| Formula | Functional | Remark | Threshold shift [V] |
|---|---|---|---|
| amorphous SiO2/HfO2 with an oxide layer of 75% Ba and 25% Sr | ML-DFT-r2SCAN | a learned potential made the glass; this method failed a lab check; the HfO2 is largely crystalline | -1.325 |
| amorphous SiO2/HfO2 with an oxide layer of 75% Cs and 25% Ta | ML-DFT-r2SCAN | a learned potential made the glass; this method failed a lab check; the HfO2 is largely crystalline | -1.679 |
| a-SiO2/(Cs,Gd)O_x/a-HfO2 (Cs:Gd = 50:50 in the interlayer) | ML-DFT-r2SCAN | a learned potential made the glass; this method failed a lab check; the HfO2 is largely crystalline | -1.185 |
| amorphous SiO2/HfO2 with an oxide layer of 75% Be and 25% Mg | ML-DFT-r2SCAN | a learned potential made the glass; this method failed a lab check; the HfO2 is largely crystalline | -0.029 |
| a-SiO2/(Ho,P)O_x/a-HfO2 (Ho:P = 75:25 in the interlayer) | ML-DFT-r2SCAN | a learned potential made the glass; this method failed a lab check; the HfO2 is largely crystalline | -0.316 |
| amorphous SiO2/HfO2 with an oxide layer of 50% In and 50% Sn | ML-DFT-r2SCAN | a learned potential made the glass; this method failed a lab check; the HfO2 is largely crystalline | -0.083 |
| a-SiO2/(Pb,Th)O_x/a-HfO2 (Pb:Th = 75:25 in the interlayer) | ML-DFT-r2SCAN | a learned potential made the glass; this method failed a lab check; the HfO2 is largely crystalline | -0.741 |
| amorphous SiO2/HfO2 with an oxide layer of 75% Lu and 25% B | ML-DFT-r2SCAN | a learned potential made the glass; this method failed a lab check; the HfO2 is largely crystalline | -0.204 |
| (Pm,Sm)O_x-inserted amorphous SiO2/HfO2 at a cation dose of 3.6×10¹⁴ cm⁻² (50% Pm, 50% Sm) | ML-DFT-r2SCAN | a learned potential made the glass; this method failed a lab check; the HfO2 is largely crystalline | -0.530 |
| a-SiO2/(Ba,P)O_x/a-HfO2 (Ba:P = 75:25 in the interlayer) | ML-DFT-r2SCAN | a learned potential made the glass; this method failed a lab check; the HfO2 is largely crystalline | -1.179 |
| a-SiO2/(Ti,Ba)O_x/a-HfO2 (Ti:Ba = 75:25 in the interlayer) | ML-DFT-r2SCAN | a learned potential made the glass; this method failed a lab check; the HfO2 is largely crystalline | -0.495 |
| a-SiO2/(Yb,Ac)O_x/a-HfO2 (Yb:Ac = 75:25 in the interlayer) | ML-DFT-r2SCAN | a learned potential made the glass; this method failed a lab check; the HfO2 is largely crystalline | -0.378 |
| a-SiO2/(Ge,Ca)O_x/a-HfO2 (Ge:Ca = 75:25 in the interlayer) | ML-DFT-r2SCAN | a learned potential made the glass; this method failed a lab check; the HfO2 is largely crystalline | -0.295 |
| a-SiO2/(Pb,Ge)O_x/a-HfO2 (Pb:Ge = 75:25 in the interlayer) | ML-DFT-r2SCAN | a learned potential made the glass; this method failed a lab check; the HfO2 is largely crystalline | -0.790 |
| a-SiO2/(Sn,Ga)O_x/a-HfO2 (Sn:Ga = 50:50 in the interlayer) | ML-DFT-r2SCAN | a learned potential made the glass; this method failed a lab check; the HfO2 is largely crystalline | 0.045 |
| a-SiO2/(Tc,La)O_x/a-HfO2 (Tc:La = 75:25 in the interlayer) | ML-DFT-r2SCAN | a learned potential made the glass; this method failed a lab check; the HfO2 is largely crystalline | -0.355 |